# Machine-learning estimates for known or invented materials (not first-principles results)

Calculations on Zr5Al in Cmmm with ML-r²SCAN yield a ρλ of 14.8 ×10⁻¹⁶ Ω m².

With ML-r²SCAN, we obtain for Fe3 Hf3 Ti2 in No. 71 a normalized volume derivative of the magnetic moment, (V/M)(dM/dV) of 5.29.

Calculations on Ca4LaTaSe6 in Pm with ML-r²SCAN+rVV10 yield a negative ratio of transverse to axial strain of 0.251.

Calculations on Ag1 Cl2 Ga1 I2 in No. 1 with ML-r²SCAN+rVV10 shifted to the HSE06 gap yield a lowest photon energy with direct absorption coefficient α_dir ≥ 1 μm⁻¹ of 3.94 eV.